Task: estimate the ML-r2SCAN result for trigonal intermetallic ZrTiNb3 in P-3m1.
Answer: plasma frequency 4.38 eV

Task: estimate the ML-r2SCAN+U result for monoclinic SrCr3GaMoO10 in C2/c.
Answer: electron effective mass 6.7 mₑ

Task: estimate the ML-r2SCAN result for the (011) surface of orthorhombic Tl2SnO3 (thallium tin oxide) in Pnma.
Answer: VBM depth below vacuum 4.83 eV

Task: estimate the ML-r2SCAN+rVV10 result for a (111)-oriented orthorhombic zirconium trisulfide surface in Cmcm (from the bulk band edges).
Answer: VBM depth below vacuum 5.97 eV

Q: What does ML-r2SCAN+rVV10 give for monolayer PtS2 on CuZn(110)?
A: The unrelaxed work of separation W_sep is 0.99 J/m2.

Q: What does ML-r2SCAN give for monoclinic Tb2Ce3Fe5Si20 (terbium cerium iron silicide) in P2/c?
A: The bulk elastic modulus is 123 GPa.

Task: estimate the ML-HSE06 result for Ge on W's site in Na3Ag3W2O6F6 in R-3 (remark: further charges may be stable).
Answer: E(0/1-) - E_VBM 1.01 eV

Q: What does ML-PBEsol give for hexagonal Sc2NbAlN2 (scandium niobium aluminum nitride) in P63/mmc?
A: The bulk elastic modulus is 164 GPa.